Estimated by a model fitted to DFT

surrogate HSE run on α-quartz SiO2 (P3221), Li on Si's site next to S on O's site finished: complex binding energy (Fermi energy at mid-gap, energy cost of separating the pair) = 3.84 eV